amorphous Si0.1Sb0.18Se0.72 | ML-r2SCAN+rVV10 (remark: a learned potential made the glass) | modulus of elasticity in tension 15.6 GPa
amorphous In70Sn20Si10 oxide | ML-r2SCAN+rVV10 (remark: a learned potential made the glass) | modulus of elasticity in tension 107 GPa
amorphous Zn0.1Ge0.43Sb0.11Te0.36 | ML-r2SCAN+rVV10 (remark: a learned potential made the glass) | modulus of elasticity in tension 38.2 GPa
amorphous Al0.69Hf0.12Sr0.11Si0.08O1.545 | ML-r2SCAN+rVV10 (remark: a learned potential made the glass) | modulus of elasticity in tension 123 GPa
amorphous Ge13In15Te49S23 | ML-r2SCAN+rVV10 (remark: a learned potential made the glass) | modulus of elasticity in tension 24.2 GPa
amorphous Hf0.58Ti0.3Mg0.12O1.88 | ML-r2SCAN+rVV10 (remark: a learned potential made the glass) | modulus of elasticity in tension 139 GPa
amorphous Zr84Si13B3 at 2.921 g/cm³ | ML-r2SCAN+rVV10 (remark: a learned potential made the glass) | modulus of elasticity in tension 119 GPa
amorphous SiHfOxNy (Si:Hf = 79:21, O:N = 72:28) | ML-r2SCAN+rVV10 (remark: a learned potential made the glass) | modulus of elasticity in tension 113 GPa
Mo0.46W0.18Ni0.18Si0.18 glass | ML-r²SCAN (remark: a learned potential made the glass; the modulus is about 15% above a fully relaxed glass's) | modulus of elasticity in tension 196 GPa
amorphous Hf0.45Si0.28Zr0.27O2 | ML-r2SCAN+rVV10 (remark: a learned potential made the glass) | modulus of elasticity in tension 116 GPa
amorphous W0.47B0.53 | ML-r²SCAN (remark: a learned potential made the glass; the modulus is about 15% above a fully relaxed glass's) | modulus of elasticity in tension 306 GPa
amorphous Sn0.33Al0.3Si0.21In0.16O1.77 | ML-r2SCAN+rVV10 (remark: a learned potential made the glass) | modulus of elasticity in tension 115 GPa
amorphous Cr0.81C0.03N0.09H0.07 (ρ = 2.452 g/cm³) | ML-r2SCAN+rVV10 (remark: a learned potential made the glass) | modulus of elasticity in tension 178 GPa
amorphous Fe80W20 oxynitride with 21% N | ML-r2SCAN+rVV10 (remark: a learned potential made the glass) | modulus of elasticity in tension 88 GPa
amorphous Ba35Si19Sb9Te37 | ML-r2SCAN+rVV10 (remark: a learned potential made the glass) | modulus of elasticity in tension 26.5 GPa
amorphous Zn0.51Sn0.41Al0.08O1.45 | ML-r2SCAN+rVV10 (remark: a learned potential made the glass) | modulus of elasticity in tension 116 GPa
amorphous Ge0.07As0.19Te0.09S0.65 | ML-r2SCAN+rVV10 (remark: a learned potential made the glass) | modulus of elasticity in tension 13.8 GPa
amorphous SiTaBMgOxNy (Si:Ta:B:Mg = 61:20:9:10, O:N = 72:28) | ML-r2SCAN+rVV10 (remark: a learned potential made the glass) | modulus of elasticity in tension 103 GPa
amorphous SiAlBOxNy (Si:Al:B = 82:14:4, O:N = 36:64) | ML-r2SCAN+rVV10 (remark: a learned potential made the glass) | modulus of elasticity in tension 192 GPa
amorphous Sb8Ge7As4Te81 | ML-r2SCAN+rVV10 (remark: a learned potential made the glass) | modulus of elasticity in tension 19.9 GPa
amorphous Zr41Si37Al22 oxide | ML-r2SCAN+rVV10 (remark: a learned potential made the glass) | modulus of elasticity in tension 102 GPa
amorphous SiBAlOxNy (Si:B:Al = 60:26:14, O:N = 59:41) | ML-r2SCAN+rVV10 (remark: a learned potential made the glass) | modulus of elasticity in tension 123 GPa
amorphous Sn0.43Zn0.34In0.13Ga0.1O1.545 | ML-r2SCAN+rVV10 (remark: a learned potential made the glass) | modulus of elasticity in tension 116 GPa
amorphous Ti0.2Si0.18Te0.3Se0.32 | ML-r2SCAN+rVV10 (remark: a learned potential made the glass) | modulus of elasticity in tension 24.9 GPa
amorphous SiCaAlOxNy (Si:Ca:Al = 56:24:20, O:N = 72:28) | ML-r2SCAN+rVV10 (remark: a learned potential made the glass) | modulus of elasticity in tension 110 GPa
amorphous Al0.79B0.17Ge0.04O1.52 | ML-r2SCAN+rVV10 (remark: a learned potential made the glass) | modulus of elasticity in tension 143 GPa
amorphous Si–C–N (30 at.% Si, 37 at.% C and 33 at.% N, ρ = 2.584 g/cm³) | ML-r2SCAN+rVV10 (remark: a learned potential made the glass) | modulus of elasticity in tension 211 GPa
Fe0.6Ni0.27B0.13 glass | ML-r²SCAN (remark: a learned potential made the glass; the modulus is about 15% above a fully relaxed glass's) | modulus of elasticity in tension 148 GPa
amorphous Ge0.23As0.21Se0.23S0.33 | ML-r2SCAN+rVV10 (remark: a learned potential made the glass) | modulus of elasticity in tension 18.3 GPa
Bi0.62Cr0.38 glass | ML-r²SCAN (remark: a learned potential made the glass; the modulus is about 15% above a fully relaxed glass's) | modulus of elasticity in tension 38.1 GPa
amorphous Ge32In23S26Se19 | ML-r2SCAN+rVV10 (remark: a learned potential made the glass) | modulus of elasticity in tension 39.6 GPa
Fe0.57Ni0.22Ga0.07B0.14 glass | ML-r²SCAN (remark: a learned potential made the glass; the modulus is about 15% above a fully relaxed glass's) | modulus of elasticity in tension 144 GPa